compound	space group	case	method	energy to exchange two nearby atoms [eV]
SnSb₄Se₈	F4̄3m, No. 216	Sb–Sn antisite pair, charge: 0	ML-r2SCAN+rVV10	0.67